Estimated by a model fitted to DFT

{"formula": "hexagonal CoSn(20-21) with a cubic ZrB₁₂(111) overlayer", "xc": "surrogate r2SCAN+rVV10", "W_sep [J/m2]": 3.44}
{"formula": "Fd-3m LuIr2(111) on R-3c InF3(0001)", "xc": "surrogate r2SCAN+rVV10", "remark": "this method failed a lab check: work of separation", "W_sep [J/m2]": 2.64}
{"formula": "cubic Pt(110) with a hexagonal AlB₂(10-11) overlayer", "xc": "surrogate r2SCAN+rVV10", "W_sep [J/m2]": 4.56}
{"formula": "cubic YPt₂(111) with a cubic TaIr₃(111) overlayer", "xc": "surrogate r2SCAN+rVV10", "W_sep [J/m2]": 4.48}
{"formula": "hexagonal Pd₂Ge(10-10) with a cubic Ir(110) overlayer", "xc": "surrogate r2SCAN+rVV10", "W_sep [J/m2]": 4.07}
{"formula": "orthorhombic Li₃PO₄(110) with a cubic Ni(100) overlayer", "xc": "surrogate r2SCAN+rVV10", "remark": "this method failed a lab check: work of separation", "W_sep [J/m2]": 0.79}
{"formula": "monoclinic YTaO₄(001) with a hexagonal Hf₅Ge₃(10-10) overlayer", "xc": "surrogate r2SCAN+rVV10", "remark": "this method failed a lab check: work of separation", "W_sep [J/m2]": 2.23}
{"formula": "cubic CuS₂(110) with a hexagonal MoP(10-10) overlayer", "xc": "surrogate r2SCAN+rVV10", "W_sep [J/m2]": 0.97}
{"formula": "hexagonal MoS₂(0001) with a cubic Cu(100) overlayer", "xc": "surrogate r2SCAN+rVV10", "remark": "this method failed a lab check: work of separation", "W_sep [J/m2]": 1.11}
{"formula": "R-3m KYS2(0001) on R-3m TlBiTe2(01-12)", "xc": "surrogate r2SCAN+rVV10", "W_sep [J/m2]": 0.25}
{"formula": "Fm-3m HoTe(100) on P63/mmc Re(0001)", "xc": "surrogate r2SCAN+rVV10", "W_sep [J/m2]": 2.28}
{"formula": "P4/mbm YB4(110) on Pm-3m Ti3InN(100)", "xc": "surrogate r2SCAN+rVV10", "W_sep [J/m2]": 3.86}
{"formula": "Fm-3m Ni(100) on P4/mmm TaRu(110)", "xc": "surrogate r2SCAN+rVV10", "W_sep [J/m2]": 5.09}
{"formula": "Fm-3m Ir(111) on P63/mmc Zn(10-10)", "xc": "surrogate r2SCAN+rVV10", "W_sep [J/m2]": 4.09}
{"formula": "cubic PdGa(100) with a cubic Pt(100) overlayer", "xc": "surrogate r2SCAN+rVV10", "W_sep [J/m2]": 3.67}
{"formula": "cubic AgI(100) with a cubic OsSi(100) overlayer", "xc": "surrogate r2SCAN+rVV10", "W_sep [J/m2]": 1.51}
{"formula": "orthorhombic Ca₃VN₃(001) with an orthorhombic TaNi₃(001) overlayer", "xc": "surrogate r2SCAN+rVV10", "remark": "this method failed a lab check: work of separation", "W_sep [J/m2]": 2.46}
{"formula": "tetragonal ZrSiO₄(100) with a hexagonal Zr₃Al₃C₅(0001) overlayer", "xc": "surrogate r2SCAN+rVV10", "remark": "this method failed a lab check: work of separation", "W_sep [J/m2]": 1.83}
{"formula": "hexagonal CaIn₂P₂(0001) with a cubic Rb₂PbCl₆(111) overlayer", "xc": "surrogate r2SCAN+rVV10", "W_sep [J/m2]": 1.88}
{"formula": "Cu(001) on NaTaO3(120) (orthorhombic perovskite structure)", "xc": "surrogate r2SCAN+rVV10", "remark": "this method failed a lab check: a work of adhesion's change between two substrates", "W_sep [J/m2]": 0.61}
{"formula": "cubic ScPd₃(110) with an orthorhombic YGe(010) overlayer", "xc": "surrogate r2SCAN+rVV10", "W_sep [J/m2]": 3.46}
{"formula": "cubic Na₃OCl(100) with a hexagonal YB₂(10-11) overlayer", "xc": "surrogate r2SCAN+rVV10", "remark": "this method failed a lab check: work of separation", "W_sep [J/m2]": 1.31}
{"formula": "tetragonal NiSi₃P₄(102) with an orthorhombic Ru₂Si(010) overlayer", "xc": "surrogate r2SCAN+rVV10", "remark": "this method failed a lab check: work of separation", "W_sep [J/m2]": 2.99}
{"formula": "P4/mmm PdHg(110) on Fm-3m Au(100)", "xc": "surrogate r2SCAN+rVV10", "W_sep [J/m2]": 2.23}